Estimates for ideal, clean interfaces

Task: estimate the ML-estimated r²SCAN+rVV10 result for FePd (101) on Gd3BiO3 (100) (remark: this method failed a lab check: work of separation).
Answer: work of separation 2.11 J m-2